Crystal  Symmetry  Method  Result
WBiBaAgO6  P2_1/m, monoclinic  ML-r2SCAN meta-GGA  electronic permittivity by r2SCAN 4.89
MoOF4  P21/c  ML-HSE06 hybrid DFT  electronic permittivity 2.36